* Zn2SnGeN4 [C2]: ML-DFT-HSE06 density 6.38 g/cm³
* Pd₁₂InP₃ [P4/mmm]: ML-DFT-r2SCAN reflectance (550 nm) 61.3 %
* NiTc₅Li₆ [Immm]: ML-DFT-r2SCAN sunlight absorbed by an opaque piece 34.4 %
* Sr₂MnPdO₅ [Ima2]: ML-DFT-r2SCAN lead of parallel spins over the best other order -23 meV per magnetic atom
* Ga2TeS2 [I41md]: ML-r2SCAN+rVV10 and r2SCAN largest longitudinal g 32 mV m/N
* Ca₃La₂Sc₃Sn₄Pd₁₄ [P4/nmm]: ML-DFT-r2SCAN elastic constant (C44) 33.8 GPa
* Ba3Ti2B5HO15 [Cc]: ML-DFT-r2SCAN largest harvesting figure 1.92 GPa
* KLa(NH₂)₄ [C2/c]: ML-r2SCAN shifted to the HSE06 gap predicted onset above band gap 0.182 eV